- Br4 I3 S1 Ta3 (P3m1): ML-r²SCAN+rVV10 density 6.93 g/cm3
- Cl8 I2 Pd1 Tl2 (C2/m): ML-r²SCAN and r²SCAN+rVV10 electronic polarizability 57.0 Å³ per formula unit
- Pd (001) bonded to Mo$_2$N (100): ML-r²SCAN+rVV10 interfacial spacing d 2.13 Å
- As2 O5 (Cm): ML-r²SCAN Fröhlich coupling constant α for holes 6.0
- Al1 Nb6 Ru2 (C2/m): ML-r²SCAN imaginary part of the dielectric constant due to interband transitions at 0.75 eV 72
- La2 Li1 O6 P1 (Fmmm): ML-r²SCAN effective longitudinal optical phonon frequency 58.4 meV
- TlV(SO4)2 (R-3): ML-r²SCAN cohesive energy 4.62 eV/atom
- Sc3PdN4 (C2221): ML-r²SCAN minimum unscreened plasma energy over polarizations 1.04 eV
- Sc6CrO12 (I-43m): ML-r²SCAN estimated band gap volume deformation potential 0.05 eV
- Ce1 F5 K1 (C2/c): ML-HSE06 estimated band gap including spin-orbit coupling 4.72 eV
- Ga2 Ni2 Sr1 (Fddd): ML-r²SCAN density of states at the Fermi level 0.570 per eV per atom
- F6 Mg1 Mn1 Ni1 (P4$_2$nm): ML-r²SCAN+U and HSE06 largest squared thickness coupling factor 0.06 %
- Al2 C1 Mn2 Y1 (I4/mmm): ML-r²SCAN v$_t$ 3.98 km s⁻¹
- ZnSe$_{0.25}$Te$_{0.75}$/In$_{0.6875}$Al$_{0.3125}$As$_{0.75}$P$_{0.25}$ (substrate: InAs$_{0.6875}$P$_{0.3125}$(110)): ML-HSE06 + SOC estimated energy gap of the first layer 1.75 eV
- Hf1 Mg2 Rh3 (P$\bar{3}$m1): ML-r²SCAN reflectivity at 650 nm 57.1 %
- B3 Ca4 Mg1 N6 (Im$\bar{3}$m): ML-r²SCAN reflectivity at 650 nm 6.4 %
- Zn6Ni3RuPt (Cmcm): ML-r²SCAN T$_{lum}$ (film thickness 10 nm) 25.4 %
- Ir1 Ti3 (Pm$\bar{3}$n): ML-r²SCAN min(E$_{non}$-FM) − E$_{FM}$ 4 meV per magnetic atom
- Co2 H6 Lu1 (P6/mmm): ML-r²SCAN min(E$_{non}$-FM) − E$_{FM}$ -14 meV per magnetic atom
- Mn1 Rh5 (P2/m): ML-r²SCAN (remark: probably metallic, and in good metals electrons carry most of the heat) minimum phonon thermal conductivity 1.23 W/(m K)
- Zr4AsSe5 (C2/m): ML-r²SCAN maximum ρλ over the transport axes 89 ×10⁻¹⁶ Ω m²
- Ta4B3C4 (P-1): ML-r²SCAN density 12.1 g/cm3
- Al2 Ni1 Ta6 (P$\bar{6}$2m): ML-r²SCAN minimum unscreened plasma energy over polarizations 1.71 eV
- Co7 Cu1 Ge7 O16 Pt1 (R3): ML-r²SCAN+U highest lattice vibrational frequency 779 cm⁻¹